| compound | symmetry | system | functional | remark | result |
|---|---|---|---|---|---|
| scandium zinc hafnium fluoride ScZn3Hf3F21 | P4212, tetragonal | - | ML-PBE0 | - | formation energy per atom -3.5 eV atom⁻¹ |
| CuSe2 on AlAs(110) | - | - | ML-r²SCAN with HSE06 band edges | this method failed a lab check | n-type SBH 1.0 eV |
| junction between GaP1−xSbx (x = 0.625) and Al0.875Ga0.125As0.1875P0.8125 on a (110) AlP0.3125Sb0.6875 substrate | - | - | ML-HSE06 + SOC | this method failed a lab check | electron barrier from GaP0.375Sb0.625 into Al0.875Ga0.125As0.1875P0.8125 -0.3 eV |
| amorphous Y14Te26Se38S22 | - | - | ML-r²SCAN+rVV10 | a learned potential made the glass | Young's modulus of elasticity 23 GPa |
| lutetium zirconium nitride LuZrN2 | P4/nmm, tetragonal | - | ML-DFT (r2SCAN) | - | bulk resistivity at room temperature 18 micro-ohm cm |
| magnesium titanium indium sulfide MgTiIn2S6 | R3, rhombohedral | - | ML-r²SCAN+rVV10 | - | formation energy per atom -1.1 eV atom⁻¹ |
| Li9U5F30 | Cmcm | - | ML-r²SCAN+U and HSE06 | - | low-frequency dielectric constant 10 |
| Mo-Ir compound MoIr5 | Cmmm, orthorhombic | (010) surface | ML-RPBE | - | Ead of H using RPBE -0.4 eV |
| amorphous Ni0.57C0.38N0.05 (2.503 g/cc) | - | - | ML-r²SCAN+rVV10 | a learned potential made the glass | Young's modulus of elasticity 205 GPa |
| Na5MoO4N | Cmc21 | - | ML-DFT (r2SCAN) | - | high-frequency dielectric constant ε∞ 3.0 |
| ZnCoF6 | R-3 | at 300 K | ML-r²SCAN+U | - | monoisotopic lattice thermal conductivity 6 W m⁻¹ K⁻¹ |
| Sr8Ca2Ag | Immm | (011) surface | ML-DFT (r2SCAN) | - | surface energy per unit area 0.4 J/m2 |
| amorphous Si92Al8 oxynitride with 62% N | - | - | ML-r²SCAN+rVV10 | a learned potential made the glass | density 2.9 g/cm³ |
| amorphous Ge0.46Si0.07Se0.17S0.3 | - | - | ML-r²SCAN+rVV10 | a learned potential made the glass | density 3.9 g/cm³ |
| hexagonal BN(0001) covered by chalcopyrite AgGaTe2(110) | - | - | ML-r²SCAN+rVV10 with HSE06 band edges | - | hole barrier from AgGaTe2 into BN 1.5 eV |
| platinum nickel antimonide Pt3Ni2Sb | Fddd, orthorhombic | (311) surface | ML-DFT (r2SCAN) | - | surface energy per unit area 1.3 J/m2 |